Formula	Symmetry	System	Method	Remark	Result
NaPO3	P-1	F on O's site, in the growth that favours it most	ML-r2SCAN with HSE06 band edges	further charges may be stable	formation energy with Fermi level at valence band top (charge 0) 2.23 eV
La2 Ni1 O6 Si1	R-3, No. 148	-	ML-DFT-r2SCAN	-	widest phonon gap 46 cm-1
Co1 O9 Ru2 Sr3	P-3m1, No. 164	-	ML-r2SCAN+U and HSE06	-	birefringence 0.014
Ag1 Ni15 Pt6 Zn2	P-6m2, No. 187	-	ML-DFT-r2SCAN	-	absorption of a small sphere in water (700 to 1350 nm) 3.52 μm²/μm³